Estimates for ideal, clean interfaces

Compound	Method	Remark	Work of separation [J/m²]
orthorhombic AlO2H(100)/cubic CaSe(100) stack	ML-predicted r2SCAN+rVV10	-	0.65
palmierite-type Ba3P2O8(0001)/orthorhombic Ca2SnO4(010) stack	ML-predicted r2SCAN+rVV10	-	0.83
cubic Si(110)/cubic PbTe(110) stack	ML-predicted r2SCAN+rVV10	-	1.1
P-6m2 LiPd(0001) on P-3m1 MgBr2(0001)	ML-predicted r2SCAN+rVV10	this method failed a lab check: work of separation	0.37
P63/mmc NiSb(10-10) on I-42d CuBS2(101)	ML-predicted r2SCAN+rVV10	this method failed a lab check: work of separation	1.08
hexagonal Hf2S(0001)/monoclinic Bi2O3(010) stack	ML-predicted r2SCAN+rVV10	this method failed a lab check: work of separation	2.85
rhombohedral NaRhO2(10-14)/tetragonal K2HgO2(001) stack	ML-predicted r2SCAN+rVV10	-	0.35
hexagonal MoC(10-10)/t-ZrO2(001) stack	ML-predicted r2SCAN+rVV10	this method failed a lab check: work of separation	1.27
I-43d Sc4C3(110) on Cmc21 BaZnF4(010)	ML-predicted r2SCAN+rVV10	-	1.24
body-centered cubic K(110)/cubic HoTl(110) stack	ML-predicted r2SCAN+rVV10	-	0.84
orthorhombic ZrSi(111)/rhombohedral ZnSnF6(01-12) stack	ML-predicted r2SCAN+rVV10	this method failed a lab check: work of separation	1.06
Pm-3m ScPt3(100) on R-3 Pd20Te7(01-12)	ML-predicted r2SCAN+rVV10	-	3.21